Surrogate-model predictions for materials that may not exist (not simulated directly).

When a neutral O vacancy in In2Ru2O7 (Fd-3m) (O-rich) is calculated with ML-r²SCAN+U, the formation energy is 2.98 eV.